According to ML-r2SCAN meta-GGA, the (111) face of Ta₈Zn₃GeO₂₄ [P4₂/nmc] (from the bulk band edges) has an ionisation energy of 6.76 eV.

At the ML-r2SCAN meta-GGA level, amorphous Si₀.₆₆Zn₀.₂Zr₀.₁₄ (remark: a learned potential made the glass; the modulus is about 15% above a fully relaxed glass's) shows a Young's modulus of 104 GPa.

According to ML-r2SCAN+U, ZnV₂(W₂O₇)₂ [P-1] has an average electron effective mass of 5.3 m_e.

According to ML-r2SCAN on a learned potential's paths, La hopping between interstitial positions in La₃BiO₆ [R-3] (ion charge: 3, path: the easiest) has an activation barrier for hopping of 1.31 eV.

At the ML-r2SCAN+rVV10 level, ZnAl₂GeN₄ [I-4] shows a bulk modulus B_0 of 204 GPa.

According to ML-r2SCAN+rVV10 with HSE06 band edges, cubic SrZrO₃ (100)/trigonal SrMg₂Bi₂ (0001) has a VBM of SrZrO₃ relative to SrMg₂Bi₂ of -4.14 eV.

At the ML-r2SCAN+rVV10 level, Y₈As₃PTe₄ [R-3m] shows an E_f of -1.78 eV per atom.

At the ML-r2SCAN+rVV10 with HSE06 band edges level, a film of delafossite PtCoO₂ (01-12) on hexagonal WS₂ (0001) (remark: this method failed a lab check) shows a Φ_Bn of 0.75 eV.

According to ML-r2SCAN+D3, amorphous S₀.₆₁Si₀.₃₉ (remark: a learned potential made the glass) has a ΔE_f of -0.56 eV per atom.

At the ML-r2SCAN+rVV10 level, the Mo-ended Mo₂B (001) (CuAl2 type)/Au (111) interface (remark: this method failed a lab check) shows a W_sep of 3.84 J/m2.

At the ML-r2SCAN+rVV10 level, the (103) surface of CsBCl3 [Pnnm] shows a surface energy γ of 0.18 J/m2.

At the ML-r2SCAN with HSE06 band edges level, ZrZn₂ on a CdZnTe₂ (001) substrate (remark: this method failed a lab check) shows a Φ_Bn of 0.69 eV.

According to ML-GW (G0W0 from HSE06), Si4BC4P [R3m] has a predicted bandgap of 2.34 eV.

At the ML-r2SCAN+rVV10 level, amorphous Te₀.₇₆Se₀.₁₆Ti₀.₀₈ (remark: a learned potential made the glass) shows an energy of formation of -0.03 eV per atom.

According to ML-r2SCAN+D3, amorphous As₀.₇₉Ge₀.₁₃Se₀.₀₈ (remark: a learned potential made the glass) has a ΔE_f of 0.02 eV per atom.

At the ML-r2SCAN meta-GGA level, ScReZn [I212121] shows an E_f of -0.25 eV per atom.

According to ML-r2SCAN+rVV10, tetragonal MnO₂ (110) deposited on cubic CaSe (100) (remark: this method failed a lab check) has a W_sep of 0.90 J/m2.

According to ML-r2SCAN+rVV10, Hg₃As₄O₁₂I₂ [P-1] has an average electron effective mass of 0.35 m_e.

According to ML-HSE06 hybrid DFT, Pt_Ag in AgHg₂AlS₄ [I-42m] (remark: further charges may be stable) has a charge-state transition level (+/0) referenced to the VBM of 1.02 eV.

At the ML-r2SCAN+rVV10 on a learned potential's paths level, Zn hopping between interstitial positions in Ba₂ZnAs₂ [Ibam] (ion charge: 3, path: the easiest) shows an activation barrier for hopping of 0.76 eV.

According to ML-r2SCAN meta-GGA, the (01-12) face of HfCo₃Ru₂ [P-3m1] has a WF of 4.52 eV.

According to ML-r2SCAN meta-GGA, Ti12Mn2Al3Au6 [P4/mmm] has a predicted bandgap of 0.00 eV.

According to ML-r2SCAN meta-GGA, SrZr(BO3)2 [R-3] has a static dielectric constant of 11.7.

According to ML-RPBE, the (101) surface of MgSc5Ga6Cu2 [Pbcm] has a RPBE-calculated adsorption energy E_ads for CO of -1.61 eV.